orthorhombic Mn17O24Y [Imm2] | ML-r2SCAN+U | conduction-band effective mass: 1.96 m_0
monoclinic Cr3Cs8O16Te [P21] | ML-r2SCAN+U | conduction-band effective mass: 27.6 m_0
monoclinic C12H14Cl2As2Sn [P21/c] | ML-r2SCAN+rVV10 | conduction-band effective mass: 2.61 m_0
monoclinic BaO18P4SrY4 [Cm] | ML-r2SCAN+U | conduction-band effective mass: 1.88 m_0